TiFePt6(110) (P4/mmm) by ML-r2SCAN meta-GGA => surface formation energy 2.28 J/m2
Ba3PbO(100) (Pm-3m) by ML-RPBE => energy of nitrogen adsorption with the revised Perdew–Burke–Ernzerhof (RPBE) functional 0.11 eV
ZrV(PO4)2 (C2/m) by ML-HSE06 hybrid DFT => ε_∞ 3.17
crystalline Hf3V on amorphous ZrO2 by ML-r2SCAN meta-GGA (remark: a learned potential made the glass; this method failed a lab check) => effective workfunction Φ_eff 3.59 eV
BeNiAl3BO8 (Pmc21), In on Be's site by ML-HSE06 hybrid DFT (remark: further charges may be stable) => transition level ε(+/0) measured from the VBM 4.56 eV
hexagonal PtSn(10-10)/tetragonal FePt(101) interface by ML-r2SCAN+rVV10 (remark: this method failed a lab check) => work of separation per unit area 2.46 J/m2
KMgZn3P3 (Pmm2) by ML-r2SCAN meta-GGA => valence-band hole effective mass 0.75 m0
Co(111) (Pm) by ML-r2SCAN meta-GGA => surface formation energy 2.38 J/m2
Rb3Ce(SbO4)2 (P-3m1) by ML-r2SCAN+U => estimated electronic band gap 1.09 eV
Ru2BAl (P4/mmm) by ML-r2SCAN meta-GGA => G 144 GPa
PdTe2 contact to monolayer GeSe by ML-r2SCAN+rVV10 => unrelaxed work of separation W_sep 0.39 J/m2
Sc6MoO12 (R-3), (10-17) surface, from the bulk band edges by ML-r2SCAN meta-GGA => ionization potential (IP) 6.97 eV
Na3Ca2Zn12P13 (R-3m), T = 300 K by ML-r2SCAN+rVV10 => isotopically pure κ_ph 2.82 W m-1 K-1
β-Al0.25In0.5Ga1.25O3/β-Al0.75In0.25GaO3 on β-Al0.25Ga1.75O3(010) by an ML model of a dielectric-dependent hybrid + spin-orbit coupling (remark: this method failed a lab check) => valence band step from the second layer to the first layer 0.14 eV
Li8PbO6 (R-3), Sn dopant on a Pb site by ML-r2SCAN with HSE06 band edges (remark: further charges may be stable) => transition level ε(0/−) measured from the VBM 4.07 eV
Fr10MgSc8GeTe20(110) (P2/m) by ML-r2SCAN meta-GGA => surface formation energy 0.20 J/m2
Bi(01-18) (R-3m) by ML-RPBE => energy of oxygen adsorption with the revised Perdew–Burke–Ernzerhof (RPBE) functional 1.45 eV
Bi16MgCu7H48 (C2/m) by ML-r2SCAN+U => B_0 31.0 GPa
AlN(10-10)/Mo interface by ML-r2SCAN with HSE06 band edges (remark: this method failed a lab check) => n-type barrier height 2.70 eV
cubic Xe(110)/rhombohedral Al2O3(01-12) interface by ML-r2SCAN+rVV10 (remark: this method failed a lab check) => work of separation per unit area 0.19 J/m2
Rb2ScCuP2(111) (P-4m2) by ML-RPBE => ΔE_OOH* (RPBE) 2.49 eV
Mg3V6O11 (P-3m1), V vacancy, in the growth that favours it most by ML-r2SCAN with HSE06 band edges (remark: further charges may be stable) => defect formation energy at mid-gap 1.71 eV
AlTa4S8(11-24) (P63/mmc) by ML-RPBE => energy of oxygen adsorption with the revised Perdew–Burke–Ernzerhof (RPBE) functional -1.15 eV
Ta3AgSi (P4bm) by ML-r2SCAN meta-GGA => ΔH_f -0.19 eV per atom
Ag2MgSnTe4 (I-42m) by ML-r2SCAN+rVV10 => orientation-averaged linear expansion coefficient α(300 K) 5.1 10⁻⁶/K
cubic InSb(100)/monoclinic V2O5(001) interface by ML-r2SCAN+rVV10 (remark: this method failed a lab check) => work of separation per unit area 0.82 J/m2
La0.5Bi0.5ScO3/PbTiO3, (001) orientation, at the in-plane lattice constant of La0.5Y0.5Ga0.25Sc0.75O3 by an ML model of a dielectric-dependent hybrid + spin-orbit coupling (remark: this method failed a lab check) => valence band step from the second layer to the first layer -0.24 eV
Ge(110)/Au3Cu interface by ML-r2SCAN with HSE06 band edges (remark: this method failed a lab check) => n-type barrier height 0.64 eV
CaSc2S4(100) (Pnma), from the bulk band edges by ML-HSE06 hybrid DFT => ionization potential (IP) 5.46 eV
Hf4TiNb4Sn4O24 (P-1) by ML-r2SCAN meta-GGA (remark: without LO-TO splitting) => ω_max(Γ) 867 cm⁻¹
AlFeRhSi (F-43m) by ML-r2SCAN meta-GGA => ΔH_f -0.56 eV per atom
GaN(000-1)/ScSi interface by ML-r2SCAN meta-GGA => areal energy density of the interface -0.35 J/m2